# Properties predicted by machine learning for known or invented materials (not first-principles results)

Within ML-r²SCAN+rVV10, body-centered cubic Ag3PO4(100) with an orthorhombic Sr2In2O5(100) overlayer (remark: this method failed a lab check) is found to have a work per unit area to separate the interface into two free surfaces of 1.81 J m-2.
Within ML-r²SCAN+rVV10, trigonal HfS2(0001) with a body-centered cubic Ta(100) overlayer (remark: this method failed a lab check) is found to have a work per unit area to separate the interface into two free surfaces of 2.06 J m-2.
Within ML-r²SCAN+rVV10, tetragonal Ca2ZnN2(001) with an orthorhombic LaRh(111) overlayer (remark: this method failed a lab check) is found to have a work per unit area to separate the interface into two free surfaces of 1.29 J m-2.
YAgO2(10-10) [P6_3/mmc] with a trigonal Zr5Te6(10-10) overlayer was studied in ML-r²SCAN+rVV10 (remark: this method failed a lab check), where its work per unit area to separate the interface into two free surfaces equals 1.50 J m-2.
Pnnm Zr2Se(100) on I-42d CuGaSe2(110) was studied in ML-r²SCAN+rVV10 (remark: this method failed a lab check), where its work per unit area to separate the interface into two free surfaces equals 1.58 J m-2.
tetragonal CuGaSe2(101) with a layered hexagonal MgMoN2(10-12) overlayer was studied in ML-r²SCAN+rVV10 (remark: this method failed a lab check), where its work per unit area to separate the interface into two free surfaces equals 1.25 J m-2.
F-43m GaN(110) on P4/nmm Bi2OS2(001) was studied in ML-r²SCAN+rVV10 (remark: this method failed a lab check), where its work per unit area to separate the interface into two free surfaces equals 0.99 J m-2.
Within ML-r²SCAN+rVV10, cubic ZrO2(111) with an orthorhombic FeSe2(001) overlayer, coincidence cell 2 (remark: this method failed a lab check) is found to have a work per unit area to separate the interface into two free surfaces of 0.78 J m-2.
Within ML-r²SCAN+rVV10, Fm-3m NaCl(100) on I-42m Cu2WS4(001) (remark: this method failed a lab check) is found to have a work per unit area to separate the interface into two free surfaces of 0.21 J m-2.
Within ML-r²SCAN+rVV10, I4/mmm In(101) on I4/mmm Ba2ZrS4(001) (remark: this method failed a lab check) is found to have a work per unit area to separate the interface into two free surfaces of 0.58 J m-2.
Within ML-r²SCAN+rVV10, I-42d CuGaSe2(110) on R-3 Pd20Te7(11-20) (remark: this method failed a lab check) is found to have a work per unit area to separate the interface into two free surfaces of 1.09 J m-2.
Within ML-r²SCAN+rVV10, h-YInO3(11-20) with an orthorhombic Ag3PSe4(010) overlayer (remark: this method failed a lab check) is found to have a work per unit area to separate the interface into two free surfaces of 0.62 J m-2.